These calculated values have been blurred a little, so none is exact.

Based on approximate PBE0, the pair binding energy (Ti_Si^{×} + V_N^{×} -> (Ti_Si-V_N)^{×}, positive if bound) for Ti on Si's site next to a vacancy of N in β-Si3N4 (P63/m) is estimated at 2.0 eV.
Approximate r²SCAN | the Mg–H complex (Mg_Hf–H_i) in ferroelectric orthorhombic hafnium dioxide | pair binding energy (Mg_Hf′′ + H_i^{•} -> (Mg_Hf-H_i)′, positive if bound) | 0.6 eV
The value we adopt for the approximate HSE pair binding energy (O_i^{×} + O_i^{••} -> (O_i-O_i)^{••}, positive if bound) of the O–O complex (O_i–O_i) in monoclinic zirconium oxide is 0.4 eV.
We consider the Cl–Hf complex (Cl_O–Hf_Al) in alpha-aluminium oxide (R-3c, No. 167), for which the approximate r²SCAN pair binding energy (Cl_O^{•} + Hf_Al^{×} -> (Cl_O-Hf_Al)^{•}, positive if bound) is about 0.38 eV.
The approximate PBE0 functional places the pair binding energy (F_O^{•} + Si_Y^{••} -> (F_O-Si_Y)^{•••}, positive if bound) for the F–Si complex (F_O–Si_Y) in cubic yttrium(III) oxide at -0.2 eV.
